Neural-network predictions for known or invented materials

amorphous SiO2/HfO2 with an oxide layer of 75% Mg and 25% Yb
functional: ML-DFT-r2SCAN
remark: a learned potential made the glass; this method failed a lab check; the HfO2 is largely crystalline
Vth shift: -0.333 V

amorphous SiO₂/HfO₂ with a mixed-oxide dipole layer (75% Ho, 25% Mg)
functional: ML-DFT-r2SCAN
remark: a learned potential made the glass; this method failed a lab check; the HfO2 is largely crystalline
Vth shift: -0.348 V

amorphous SiO2/HfO2 with an oxide layer of 50% In and 50% Ho, at 10.9×10¹⁴ cations/cm²
functional: ML-DFT-r2SCAN
remark: a learned potential made the glass; this method failed a lab check; the HfO2 is largely crystalline
Vth shift: -0.222 V

amorphous SiO₂/HfO₂ with a mixed-oxide dipole layer (50% Gd, 50% La)
functional: ML-DFT-r2SCAN
remark: a learned potential made the glass; this method failed a lab check; the HfO2 is largely crystalline
Vth shift: -0.561 V

amorphous SiO2/HfO2 with an oxide layer of 75% Th and 25% Lu
functional: ML-DFT-r2SCAN
remark: a learned potential made the glass; this method failed a lab check; the HfO2 is largely crystalline
Vth shift: -0.329 V

amorphous SiO₂/HfO₂ with a mixed-oxide dipole layer (50% Ge, 50% Sr)
functional: ML-DFT-r2SCAN
remark: a learned potential made the glass; this method failed a lab check; the HfO2 is largely crystalline
Vth shift: -0.633 V

amorphous SiO₂/HfO₂ with a mixed-oxide dipole layer (75% Ta, 25% Sn)
functional: ML-DFT-r2SCAN
remark: a learned potential made the glass; this method failed a lab check; the HfO2 is largely crystalline
Vth shift: -0.218 V

amorphous SiO2/HfO2 with an oxide layer of 75% Po and 25% In
functional: ML-DFT-r2SCAN
remark: a learned potential made the glass; this method failed a lab check; the HfO2 is largely crystalline
Vth shift: -0.718 V

amorphous SiO2/HfO2 with an oxide layer of 75% Ag and 25% Pm
functional: ML-DFT-r2SCAN
remark: a learned potential made the glass; this method failed a lab check; the HfO2 is largely crystalline
Vth shift: -0.891 V

amorphous SiO₂/HfO₂ with a mixed-oxide dipole layer (50% Mo, 50% Ta)
functional: ML-DFT-r2SCAN
remark: a learned potential made the glass; this method failed a lab check; the HfO2 is largely crystalline
Vth shift: -0.286 V

amorphous SiO₂/HfO₂ with a mixed-oxide dipole layer (75% Eu, 25% Sr)
functional: ML-DFT-r2SCAN
remark: a learned potential made the glass; this method failed a lab check; the HfO2 is largely crystalline
Vth shift: -0.622 V

amorphous SiO₂/HfO₂ with a mixed-oxide dipole layer (75% Sm, 25% Pb)
functional: ML-DFT-r2SCAN
remark: a learned potential made the glass; this method failed a lab check; the HfO2 is largely crystalline
Vth shift: -0.632 V

amorphous SiO2/HfO2 with an oxide layer of 50% Tb and 50% P
functional: ML-DFT-r2SCAN
remark: a learned potential made the glass; this method failed a lab check; the HfO2 is largely crystalline
Vth shift: -0.333 V

amorphous SiO₂/HfO₂ with a mixed-oxide dipole layer (75% Lu, 25% B)
functional: ML-DFT-r2SCAN
remark: a learned potential made the glass; this method failed a lab check; the HfO2 is largely crystalline
Vth shift: -0.204 V

amorphous SiO2/HfO2 with an oxide layer of 75% In and 25% Ba
functional: ML-DFT-r2SCAN
remark: a learned potential made the glass; this method failed a lab check; the HfO2 is largely crystalline
Vth shift: -0.603 V

amorphous SiO₂/HfO₂ with a mixed-oxide dipole layer (75% Cd, 25% Sn)
functional: ML-DFT-r2SCAN
remark: a learned potential made the glass; this method failed a lab check; the HfO2 is largely crystalline
Vth shift: -0.435 V

amorphous SiO₂/HfO₂ with a mixed-oxide dipole layer (75% Pr, 25% Nd)
functional: ML-DFT-r2SCAN
remark: a learned potential made the glass; this method failed a lab check; the HfO2 is largely crystalline
Vth shift: -0.608 V

amorphous SiO₂/HfO₂ with a mixed-oxide dipole layer (75% Ba, 25% Ag)
functional: ML-DFT-r2SCAN
remark: a learned potential made the glass; this method failed a lab check; the HfO2 is largely crystalline
Vth shift: -1.344 V

amorphous SiO2/HfO2 with an oxide layer of 75% Sc and 25% Yb
functional: ML-DFT-r2SCAN
remark: a learned potential made the glass; this method failed a lab check; the HfO2 is largely crystalline
Vth shift: -0.136 V

amorphous SiO₂/HfO₂ with a mixed-oxide dipole layer (75% In, 25% B)
functional: ML-DFT-r2SCAN
remark: a learned potential made the glass; this method failed a lab check; the HfO2 is largely crystalline
Vth shift: -0.133 V

amorphous SiO₂/HfO₂ with a mixed-oxide dipole layer (75% Mo, 25% Po)
functional: ML-DFT-r2SCAN
remark: a learned potential made the glass; this method failed a lab check; the HfO2 is largely crystalline
Vth shift: -0.629 V

amorphous SiO₂/HfO₂ with a mixed-oxide dipole layer (75% Na, 25% La)
functional: ML-DFT-r2SCAN
remark: a learned potential made the glass; this method failed a lab check; the HfO2 is largely crystalline
Vth shift: -1.415 V

amorphous SiO2/HfO2 with an oxide layer of 50% Ga and 50% Nb
functional: ML-DFT-r2SCAN
remark: a learned potential made the glass; this method failed a lab check; the HfO2 is largely crystalline
Vth shift: 0.001 V

amorphous SiO₂/HfO₂ with a mixed-oxide dipole layer (50% Al, 50% Te)
functional: ML-DFT-r2SCAN
remark: a learned potential made the glass; this method failed a lab check; the HfO2 is largely crystalline
Vth shift: -0.374 V

amorphous SiO₂/HfO₂ with a mixed-oxide dipole layer (75% Bi, 25% Nb)
functional: ML-DFT-r2SCAN
remark: a learned potential made the glass; this method failed a lab check; the HfO2 is largely crystalline
Vth shift: -0.576 V

amorphous SiO₂/HfO₂ with a mixed-oxide dipole layer (75% Lu, 25% Ca)
functional: ML-DFT-r2SCAN
remark: a learned potential made the glass; this method failed a lab check; the HfO2 is largely crystalline
Vth shift: -0.420 V

amorphous SiO₂/HfO₂ with a mixed-oxide dipole layer (75% Cs, 25% Ga)
functional: ML-DFT-r2SCAN
remark: a learned potential made the glass; this method failed a lab check; the HfO2 is largely crystalline
Vth shift: -1.750 V

amorphous SiO₂/HfO₂ with a mixed-oxide dipole layer (50% Ba, 50% Nd)
functional: ML-DFT-r2SCAN
remark: a learned potential made the glass; this method failed a lab check; the HfO2 is largely crystalline
Vth shift: -1.039 V

amorphous SiO₂/HfO₂ with a mixed-oxide dipole layer (50% Al, 50% Yb)
functional: ML-DFT-r2SCAN
remark: a learned potential made the glass; this method failed a lab check; the HfO2 is largely crystalline
Vth shift: -0.084 V

amorphous SiO2/HfO2 with an oxide layer of 75% La and 25% Ra
functional: ML-DFT-r2SCAN
remark: a learned potential made the glass; this method failed a lab check; the HfO2 is largely crystalline
Vth shift: -0.808 V

amorphous SiO₂/HfO₂ with a mixed-oxide dipole layer (50% Ga, 50% V)
functional: ML-DFT-r2SCAN
remark: a learned potential made the glass; this method failed a lab check; the HfO2 is largely crystalline
Vth shift: -0.018 V